Estimates for ideal, clean interfaces

At the surrogate r²SCAN+rVV10 level, CoB(001) [Pnma] on a WC(10-11) [P-6m2] substrate shows a work of separation of 4.65 J/m². At the surrogate r²SCAN+rVV10 level, R-3m Sr2NBr(10-14) on Pnma Sb2Se3(101) shows a work of separation of 0.76 J/m².